Predictions of a model fitted to DFT for materials that may not exist

ML-r2SCAN with HSE06 band edges gives the TaS2/Si (001) interface (remark: this method failed a lab check) an n-type barrier height of 0.30 eV.